These calculated values have been blurred a little, so none is exact.

Using approximate r²SCAN with HSE06 band edges, we find that the electron barrier for the GaN(0001)–VNi<sub>3</sub> interface (remark: this method failed its lab check) is 0.85 eV.
In the case of Al on Zn's site next to interstitial H in zinc-blende ZnSe (F-43m), the binding energy (positive if they attract) (between neutral defects) from approximate HSE06 is 2.0 eV.
When SnSe<sub>2</sub>/HfS<sub>2</sub> bilayer is treated with approximate r²SCAN+rVV10 with HSE06 band edges, the electron barrier from the lower sheet into the upper is about -0.23 eV.
For Na as an interstitial at the interface of GaP on Si(001) (1.69×10¹⁴ per cm²), the partition energy (inside GaP less inside Si) at the approximate HSE06 level of theory is about 0.4 eV.
The approximate PBE0 number for the transition level above valence band (+1/0) of the complex formed by C replacing O and La replacing Zr in HfZrO<sub>4</sub> (No. 7, ordered alloy) is about 4.08 eV.
Approximate r²SCAN | Zr<sub>i</sub> migration in zinc-blende ZnS (No. 216, 2+ charge state) | migration barrier (in all three dimensions) | about 0.93 eV
For P in place of N at the interface of In0.25Ga0.75N on GaN(0001) (0.71×10¹⁴ per cm²), we find the approximate r²SCAN segregation energy (from the interior of GaN) to be about -0.4 eV.
The approximate r²SCAN number for the upper bound on the migration barrier (within the (0 1 0) plane) of La<sub>i</sub> migration in polar orthorhombic HfO<sub>2</sub> (No. 29, 3+ charge state) (remark: In r2SCAN a form with the displaced host atom further from the guest, or the host further rearranged, lies up to 0.3 eV below the lowest compact form; The r2SCAN search in 96 sites also met a path whose top is at only about 2.9 eV) is about 3.3 eV.
When In in place of Ge or Si at the interface of Si0.75Ge0.25 on Si(001) (0.84×10¹⁴ per cm²) (remark: the alloy is an ordered stand-in) is treated with approximate r²SCAN, the segregation energy (from the interior of Si0.75Ge0.25) is about 0.06 eV.
The approximate r²SCAN+rVV10 with HSE06 band edges result for the hole barrier from the lower sheet into the upper of W<sub>0.5</sub>Mo<sub>0.5</sub>Se<sub>2</sub>/MoS<sub>2</sub> bilayer (remark: this method failed a lab check: barrier for holes) is about -1.2 eV.
With exchange and correlation described by approximate HSE06, the segregation energy (from the interior of Si0.75Ge0.25) for O as an interstitial at the interface of Si0.75Ge0.25 on Si(110) (1.19×10¹⁴ per cm²) (remark: the alloy is an ordered stand-in) is about 0.1 eV.
Here the migration barrier (in all three dimensions) for Ni-vacancy-assisted migration of Ni-site Al in fluorite-type NiSi<sub>2</sub> (No. 225) (remark: In r2SCAN the search met a form with two or more host atoms on other elements' sites, 3.2 eV under the path's top) is given by approximate r²SCAN as 3.62 eV.
This section concerns tetragonal CoSn<sub>2</sub>(101) on top of orthorhombic Cu<sub>2</sub>HgSiSe<sub>4</sub>(010) (remark: this method failed a lab check: a barrier's change between two metals on one substrate), whose electron barrier in approximate r²SCAN+rVV10 with HSE06 band edges is -0.4 eV.
The table lists the approximate r²SCAN activation energy of diffusion for Ru-vacancy-assisted migration of Ru-site Nb in hcp Ru (No. 194) as about 5.1 eV.
In this work, the conduction offset (film less substrate) for an orthorhombic MgSiN<sub>2</sub>(010)/orthorhombic AlInN<sub>2</sub>(010) [wurtzite (10-10)] junction at the approximate r²SCAN+rVV10 with HSE06 band edges level is about 3.0 eV.
Density functional theory with approximate r²SCAN puts the binding energy (positive if they attract) (Zn_Ga(-1) + H_i(+1) → Zn_Ga–H_i(0)) for Zn on Ga's site next to interstitial H in wurtzite GaN (P63mc) at 1.01 eV.
Density functional theory with approximate r²SCAN puts the migration barrier (along [0 1 0]) for As<sub>i</sub> migration in rutile GeO<sub>2</sub> (No. 136, 3+ charge state) at 1.7 eV.
